Estimates for ideal, clean interfaces

surrogate r2SCAN+rVV10 gives CuAl₂(101) [I4/mcm] grown on Ag₃Sn(001) [Pmmn] a work per unit area to separate the interface into two free surfaces of 1.91 J/m^2. surrogate r2SCAN+rVV10 predicts that TmIn₃(110) [Pm-3m] grown on RhTe(10-10) [P6₃/mmc] has a work per unit area to separate the interface into two free surfaces of 1.68 J/m^2. surrogate r2SCAN+rVV10 predicts that HfMo₂(110) [Fd-3m] grown on HfO₂(010) [Pbca] (remark: this method failed a lab check: work of separation) has a work per unit area to separate the interface into two free surfaces of 2.67 J/m^2. surrogate r2SCAN+rVV10 predicts that ZrSi₂(010) [Cmcm] grown on Hf₂N₂S(01-11) [P-3m1] (remark: this method failed a lab check: work of separation) has a work per unit area to separate the interface into two free surfaces of 2.35 J/m^2.